Estimates, from a fitted model

Each compound, then its ML-estimated elastic stiffness constant C11 [GPa]
lithium cesium bromide Li₀.₉₉Cs₀.₀₁Br, 38.8
DyFe1.33Mn0.67, 127
Mn4H, 212
Ba3V2CoHg2O11, 118
Rb2WF6, 45.9
hafnium titanium nitride Hf₀.₆Ti₂.₄N₁.₂₉, 344
zinc bromide ZnBr, 36.7
Ba₂LuSiAs₂, 86
Cr1.2SiV1.8 (Pm-3n), 361
In-Co compound InCo₃, 199
Ni-Pd compound Ni₀.₈₅Pd₀.₁₅, 246
Nb-Mo compound Nb₀.₈₄Mo₀.₁₆, 264
Mg0.4Nb0.6PbO3, 160
Sr₂.₈₈La₀.₁₂Al₂O₁₂H₁₂, 81
hafnium nickel carbide HfNi₀.₁₂₃C₀.₆₉₇, 382
HfOs0.6Ni1.4 (Fd-3m), 306